Machine-learning estimates for real and hypothetical materials.

| compound | symmetry | functional | DOS at the Fermi level (SOC included) [per eV per atom] |
|---|---|---|---|
| TbCuPb | P63mc | ML-r2SCAN | 0.127 |